Rough figures, taken from calculations and perturbed at random

| crystal | space group | system | theory | remark | result |
|---|---|---|---|---|---|
| wurtzite GaN | P6_3mc | zinc incorporated on the gallium sublattice next to the gallium self-interstitial | approximate HSE06 | Zn_Ga–Ga_i(0) has rearranged away from the named sites | pair binding energy (> 0 is attractive) for neutral pair from neutral constituents 4.1 eV |
| zinc-blende ZnS | F-43m | aluminum incorporated on the zinc sublattice next to a sulfur vacancy | approximate HSE06 | - | pair binding energy (> 0 is attractive) for Al_Zn⁺¹ + V_S⁻² → (Al_Zn-V_S)⁻¹ 0.61 eV |
| β-Ga2O3 | - | silicon incorporated on the gallium sublattice next to tin incorporated on the gallium sublattice | approximate HSE06 | - | pair binding energy (> 0 is attractive) for Si_Ga⁺¹ + Sn_Ga⁺¹ → (Si_Ga-Sn_Ga)⁺² -0.5 eV |
| zinc-blende AlAs | F-43m | Be on Al's site next to Te on As's site | approximate HSE06 | - | pair binding energy (> 0 is attractive) for EF at the CBM 0.58 eV |